Estimated by a model fitted to DFT

ML-predicted r2SCAN+rVV10 run on cubic NdCd(100)/monoclinic Co2Al9(001) junction finished: work of separation = 2.76 J/m²
ML-predicted r2SCAN+rVV10 run on Pm-3m TiIr3(100) on P4/mmm Ba2Nb5O9(001) finished: work of separation = 2 J/m²
ML-predicted r2SCAN+rVV10 run on cubic Co2MnSi(110)/orthorhombic InS(101) junction (remark: this method failed a lab check: work of separation) finished: work of separation = 1.56 J/m²
ML-predicted r2SCAN+rVV10 run on cubic SrHg(100)/tetragonal CuAlSe2(110) junction (remark: this method failed a lab check: work of separation) finished: work of separation = 1.45 J/m²
ML-predicted r2SCAN+rVV10 run on Immm Nb3B4(001) on P212121 Ag2SiO3(010) (remark: this method failed a lab check: work of separation) finished: work of separation = 2.73 J/m²
ML-predicted r2SCAN+rVV10 run on rhombohedral PdCoO2(0001)/cubic TbZn(111) junction finished: work of separation = 5.14 J/m²
ML-predicted r2SCAN+rVV10 run on cubic CoGa(110)/cubic La(100) junction finished: work of separation = 2.79 J/m²
ML-predicted r2SCAN+rVV10 run on Pm-3m LaZn(110) on P6/mmm TiB2(10-12) finished: work of separation = 3.17 J/m²
ML-predicted r2SCAN+rVV10 run on cubic GaAs(100)/tetragonal Ba2ZnN2(001) junction finished: work of separation = 1.5 J/m²
ML-predicted r2SCAN+rVV10 run on monoclinic tungsten trioxide-type WO3(010)–Li(110) interface (remark: this method failed a lab check: a work of adhesion's change between two substrates) finished: work of separation = 2.69 J/m²
ML-predicted r2SCAN+rVV10 run on tetragonal Zr3Te(101)/TaN(10-11) (P-6m2) junction finished: work of separation = 3.32 J/m²
ML-predicted r2SCAN+rVV10 run on Pnnm CrB4(101) on I4/mcm Mo2B(001) finished: work of separation = 4.82 J/m²